Crystal; Space group; Functional; Remark; Predicted absorption onset energy minus bandgap [eV]
Tl8MgCa7F40; C2/c; ML-r²SCAN shifted to the HSE06 gap; -; 0.33
C18H12CrN3O2; P-1; ML-r²SCAN+rVV10 shifted to the HSE06 gap; -; 0.04
C3H7SeO6; C2/m; ML-r²SCAN+rVV10 shifted to the HSE06 gap; -; 0.10
Sn3Cu2O6; P-1; ML-r²SCAN+rVV10 shifted to the HSE06 gap; -; 0.28
DyV3CrGeO10; R3m; ML-r²SCAN+rVV10 shifted to the HSE06 gap; 4f levels left out; 0.07
Ge8Te3SeO28; P21; ML-r²SCAN+rVV10 shifted to the HSE06 gap; -; 0.40
Fr2LiInCl6; Fm-3m; ML-r²SCAN+rVV10 shifted to the HSE06 gap; -; 0.25
SnUNaO5; P21/c; ML-r²SCAN+U shifted to the HSE06 gap; -; 1.25
HfCe2Ca3P6; C2/m; ML-r²SCAN shifted to the HSE06 gap; -; 0.30
Y2CuAu3Se2S6; R3m; ML-r²SCAN shifted to the HSE06 gap; -; 0.13
CaRb6O4; P42/nmc; ML-r²SCAN shifted to the HSE06 gap; -; 0.60
Th3P4-type Th3As4; -; ML-r²SCAN+rVV10 shifted to the HSE06 gap; -; 0.22
Be3Li4O5; C2; ML-r²SCAN shifted to the HSE06 gap; -; 0.26
HgNH2Br; Pmma; ML-r²SCAN shifted to the HSE06 gap; -; 0.56
Au2Rb3Br; P4/mmm; ML-r²SCAN shifted to the HSE06 gap + SOC; -; 0.83
CdNiTe2O6; P1; ML-r²SCAN+U shifted to the HSE06 gap; -; 0.17
K3LaF6; P21/c; ML-r²SCAN+rVV10 shifted to the HSE06 gap; -; 0.20
Ra2FMoO6; Immm; ML-r²SCAN+U shifted to the HSE06 gap; -; 0.22
CsRa2Pd2F11; P1; ML-r²SCAN shifted to the HSE06 gap; -; 0.04
MnCa6O8; Fm-3m; ML-r²SCAN+U shifted to the HSE06 gap; -; 0.20
MoCu3Cr2F17; P21/m; ML-r²SCAN+U shifted to the HSE06 gap; -; 0.07
AgCaF6; C2/m; ML-r²SCAN+U shifted to the HSE06 gap; -; 0.10
C17H10ClN3Ir2; P-1; ML-r²SCAN+rVV10 shifted to the HSE06 gap; -; 0.05
AgAs2; P21/c; ML-r²SCAN shifted to the HSE06 gap; -; 0.30